Estimates, from a fitted model

For each compound: ML-estimated lattice thermal conductivity [W/(m K)]; ML-estimated formation enthalpy [eV/atom]; ML-estimated highest phonon frequency [cm⁻¹]
Rb3InAs2Se3S3 | 0.59, -0.8, 380
CuSi2Se3 | 3.54, -0.41, 490
BaZnCu2GeAs4 | 2.13, -0.42, 260
Sn0.21Pb0.79S | 0.72, -0.49, 190
Pt0.98Ir0.02Sb2 | 6.4, -0.55, 200
GeVTe3 | 2.04, -0.34, 330
GeTe7As4 | 0.64, -0.08, 190
SrCuS2 | 1.81, -1.3, 340